Machine-learning estimates, not calculations

Formula, Symmetry, System, Method, "E_b (Be_i^2+ + Co_i^3+ ⇌ (Be_i-Co_i)^5+, positive means attraction) [eV]"
monoclinic HfO2, P21/c, interstitial Be next to interstitial Co, estimated hybrid DFT (HSE06), -1.04